## Zn(0001)/ReO3(110) interface
ML-r2SCAN+rVV10 results
remark: this method failed a lab check
work of separation W_sep: 0.59 J m⁻²

## In(101)/RuO2(100) interface
ML-r2SCAN+rVV10 results
remark: this method failed a lab check
work of separation W_sep: 1.79 J m⁻²

## Ta(110) on Si3N4(10−10) (α-silicon nitride structure)
ML-r2SCAN+rVV10 results
remark: this method failed a lab check
work of separation W_sep: 3.61 J m⁻²

## CuAu(101)/ZrSiO4(100) interface
ML-r2SCAN+rVV10 results
remark: this method failed a lab check
work of separation W_sep: 0.75 J m⁻²

## Ni(111) on MoB(112) (α-MoB structure)
ML-r2SCAN+rVV10 results
remark: this method failed a lab check
work of separation W_sep: 4.51 J m⁻²

## Os(0001) on NiSi2(110) (fluorite structure)
ML-r2SCAN+rVV10 results
remark: this method failed a lab check
work of separation W_sep: 4.37 J m⁻²

## Cu(111) on KBr(110) (rock salt structure)
ML-r2SCAN+rVV10 results
remark: this method failed a lab check
work of separation W_sep: 0.47 J m⁻²

## In(101)/LaOCl(001) interface
ML-r2SCAN+rVV10 results
remark: this method failed a lab check
work of separation W_sep: 0.28 J m⁻²

## Re(0001)/Sr-terminated SrZrO3(101) interface
ML-r2SCAN+rVV10 results
remark: this method failed a lab check
work of separation W_sep: 1.08 J m⁻²

## Sr(001)/Zr-terminated SrZrO3(010) interface
ML-r2SCAN+rVV10 results
remark: this method failed a lab check
work of separation W_sep: 1.38 J m⁻²

## La(111)/corundum-structured Al2O3(01−12) interface
ML-r2SCAN+rVV10 results
remark: this method failed a lab check
work of separation W_sep: 1.67 J m⁻²

## Li(110)/Ti-terminated PbTiO3(100) interface
ML-r2SCAN+rVV10 results
remark: this method failed a lab check
work of separation W_sep: 1.93 J m⁻²

## Pd(111)/HfC(110) interface
ML-r2SCAN+rVV10 results
remark: this method failed a lab check
work of separation W_sep: 4.63 J m⁻²

## Al3Sc(111)/Sc2O3(110) interface
ML-r2SCAN+rVV10 results
remark: this method failed a lab check
work of separation W_sep: 1.14 J m⁻²

## Re(0001)/Na2O(111) interface
ML-r2SCAN+rVV10 results
remark: this method failed a lab check
work of separation W_sep: 0.60 J m⁻²

## RuAl(110)/NiSi2(111) interface
ML-r2SCAN+rVV10 results
remark: this method failed a lab check
work of separation W_sep: 3.46 J m⁻²

## CoAl(110)/CaO(001) interface
ML-r2SCAN+rVV10 results
remark: this method failed a lab check
work of separation W_sep: 0.88 J m⁻²

## Fe(110)/B-terminated AlB2(0001) interface
ML-r2SCAN+rVV10 results
remark: this method failed a lab check
work of separation W_sep: 4.63 J m⁻²

## CuAu(101)/Li2O(111) interface
ML-r2SCAN+rVV10 results
remark: this method failed a lab check
work of separation W_sep: 0.65 J m⁻²

## Tl(0001)/corundum-structured Ga2O3(11−20) interface
ML-r2SCAN+rVV10 results
remark: this method failed a lab check
work of separation W_sep: 0.61 J m⁻²

## Ru(0001) on Ca-ended CaSnO3(010) (orthorhombic perovskite structure)
ML-r2SCAN+rVV10 results
remark: this method failed a lab check
work of separation W_sep: 1.16 J m⁻²

## Ca(111)/CoSi(001) interface
ML-r2SCAN+rVV10 results
remark: this method failed a lab check
work of separation W_sep: 2.45 J m⁻²

## Rh(001)/Al-terminated Nb2AlC(0001) interface
ML-r2SCAN+rVV10 results
remark: this method failed a lab check
work of separation W_sep: 5.45 J m⁻²

## In(101)/TiN(001) interface
ML-r2SCAN+rVV10 results
remark: this method failed a lab check
work of separation W_sep: 1.04 J m⁻²